Provenance: each value below was estimated by a machine-learned model emulating the named method, and none was calculated or measured. Some random noise has been added.

With exchange and correlation described by ML-HSE, the Eb (positive if bound) for neutral defects for vanadium at an interstitial site next to calcium incorporated on the aluminum sublattice in corundum (Al2O3) is 7.0 eV.
The interfacial segregation energy (energy at the preferred interface site, taking the semiconductor interior as zero) obtained with ML-r²SCAN for a single Ni interstitial at the Si(111) face beneath a layer of Pt2Ge (Fe2P type) (remark: an idealized interface) is -1.26 eV.
If ML-r²SCAN is used for Nb2Se on Si(001) with Ru at an interstitial site at the interface (remark: an idealized interface), the resulting interfacial dopant segregation energy is -0.89 eV.
For reference, the ML-r2SCAN+rVV10 work of separation (relaxed separated slabs minus the joined interface, per unit area, with the impurity on its preferred side) for Cu(111) on B-terminated ReB2(0001) with B at 13.8 atoms per nm² trapped beneath the film (remark: this method has passed no lab check, and failed one on pairs that react) is 2.2 J m-2.
When the Cu(111)/B-terminated NbB2(0001) boundary decorated with 6.7 atoms of C per square nanometre (remark: this method has passed no lab check, and failed one on pairs that react) is treated with ML-r2SCAN+rVV10, the work of separation (relaxed, with the impurity staying on whichever surface gives the lower energy) is 2.17 J m-2.
Next is Hf on Ge's site next to Pd on Si's site in zinc-blende SiGe (F-43m, an ordered alloy), where ML-HSE puts the association energy for neutral pair from neutral constituents (positive if bound) at 1.8 eV.
Here the binding energy of the complex (neutral pair from neutral constituents, isolated defects minus complex) for Sn on Hf's site next to interstitial Ta in HfSiO4 (I41/amd) is given by ML-HSE as about 2.5 eV.
The ML-r2SCAN+rVV10 functional places the relaxed work of adhesion for Ag(001) deposited over an amount of F equivalent to 0.31 ML on Sc2O3(110) (remark: this method failed a lab check: a work of adhesion's change between two substrates) at 1.3 J m-2.
Question: For Br on Si's site next to F on Si's site in zinc-blende SiGe (F-43m, an ordered alloy), what is the binding energy of the complex (isolated defects minus complex) for neutral defects in ML-HSE? Answer: 1.97 eV.
ML-HSE | Sc on Ge's site next to interstitial Au in zinc-blende SiGe (F-43m, an ordered alloy) | association energy for neutral defects (positive = bound) | about 2.88 eV
[ML-r²SCAN] The best-site segregation energy (interface minus semiconductor interior) for interstitial Al at the plane of contact between Dy0.6Hf0.4O1.7 and SiGe3(001) (remark: an idealized interface; a learned potential made the glass) is -7.1 eV.
